# Surrogate-model predictions for known or invented materials

formula & symmetry & case & method & remark & result \\
\hline
GeWO₄ & Pnna, No. 52 & (011) surface plane & ML-r²SCAN & - & ionization potential 6.31 eV \\
Cs₃Na₆K₃Re₁₂Te₂₉Se & R3, No. 146 & temperature: 300 & ML-r2SCAN+rVV10 & - & Tr(κ_L)/3 of the isotopically pure material at 300 K (BTE, r2SCAN functional) 0.309 W/m-K \\
Cs₂LiInAs₂ & Ibam, No. 72 & (010) surface plane & ML-r²SCAN & - & ionization potential 1.57 eV \\
Li₂Zn₃Ti₃O₄N₄ & P4̄, No. 81 & - & ML-HSE06 & - & predicted energy gap 3.30 eV \\
BaSi6 on 4H-SiC(000-1) & - & - & ML-r²SCAN & - & specific interface energy γ_i 1.16 J m-2 \\
BaCu2SnSe4 & P3121 & Cu on Ba's site, in the growth that favours it most & ML-r2SCAN with HSE06 band edges & further charges may be stable & midgap formation energy 1.31 eV \\
MgCo₂SbO₆ & R3, No. 146 & (21̄1̄3) surface plane, from the bulk band edges & ML-HSE06 & - & ionization potential 7.78 eV \\
Yb₂TlAuO₆ & Pnma, No. 62 & - & ML-r²SCAN & - & electronic contribution to the dielectric constant 5.87 \\
amorphous Fe₇₄B₁₉Ga₇ & - & - & ML-r²SCAN & a learned potential made the glass; the modulus is about 15% above a fully relaxed glass's & Young's modulus 163 GPa \\
Yb3Lu9Co4O24 & Fm-3m & - & ML-HSE06 & - & predicted energy gap 3.61 eV \\
largely disordered LuZn gate on HfSiO₄, interfacial oxygen 4.5 nm⁻² & - & - & ML-r²SCAN & a learned potential made the glass & work of separation with slabs frozen at the interface geometry 2.95 J m-2 \\
amorphous HfO₂-TeO₂-ZrO₂ (27 mol% TeO₂ and 6 mol% ZrO₂, balance HfO₂) & - & - & ML-r2SCAN+rVV10 & a learned potential made the glass & mass density 7.84 g/cc \\